Surrogate-model predictions for real and hypothetical materials (not calculations).

Calculations on Ba₃BiO₃Cl₃ (space group Pnma, no. 62) with ML-r2SCAN shifted to the HSE06 gap yield a static refractive index n(0) of 1.83.
With ML-r2SCAN+rVV10 shifted to the HSE06 gap, we obtain for Mg2SnI6 (space group C2/m) a static refractive index n(0) of 2.27.
With ML-r2SCAN+U shifted to the HSE06 gap, we obtain for MnTeO₃ (space group R3̄, no. 148) a static refractive index n(0) of 2.07.
With ML-r2SCAN+U shifted to the HSE06 gap, we obtain for Co(SeO₄)F (space group P1̄, no. 2) a static refractive index n(0) of 1.95.
With ML-r2SCAN shifted to the HSE06 gap + spin-orbit coupling, we obtain for Gd₅Y₃O₁₂ (space group C2/c, no. 15) a static refractive index n(0) of 1.93.
With ML-r2SCAN+rVV10 shifted to the HSE06 gap, we obtain for C₆H₄Cl₂CuN₂Te (space group P2₁/m, no. 11) a static refractive index n(0) of 2.01.
Calculations on K3Ba2UTe6 (space group C2/m) with ML-r2SCAN+rVV10 shifted to the HSE06 gap yield a static refractive index n(0) of 2.45.
Calculations on K2ReBr6 (space group Fm-3m) with ML-r2SCAN+rVV10 shifted to the HSE06 gap yield a static refractive index n(0) of 2.01.
Calculations on RbAlSe₂ (space group C2/c, no. 15) with ML-r2SCAN+rVV10 shifted to the HSE06 gap yield a static refractive index n(0) of 2.04.
Calculations on Fr₂FeF₄ (space group P3₁, no. 144) with ML-r2SCAN+U+rVV10 shifted to the HSE06 gap yield a static refractive index n(0) of 1.590.
With ML-r2SCAN shifted to the HSE06 gap, we obtain for ordered SrZr₀.₇₅Ti₀.₂₅O₃ (space group P1, no. 1) a static refractive index n(0) of 2.03.
With ML-r2SCAN+U shifted to the HSE06 gap, we obtain for NiGeO₃ (space group R3̄, no. 148) a static refractive index n(0) of 1.98.
Calculations on KGaS₃ (space group P2₁/c, no. 14) with ML-r2SCAN+rVV10 shifted to the HSE06 gap yield a static refractive index n(0) of 2.05.
With ML-r2SCAN+rVV10 shifted to the HSE06 gap, we obtain for Sr₃Sb₂As₂Ir₂S₈ (space group P1̄, no. 2) a static refractive index n(0) of 2.92.
With ML-r2SCAN shifted to the HSE06 gap, we obtain for MnGa₃CoPO₁₀ (space group I4̄, no. 82) a static refractive index n(0) of 1.99.
Calculations on TlSbF6 (space group P-1) with ML-r2SCAN shifted to the HSE06 gap yield a static refractive index n(0) of 1.589.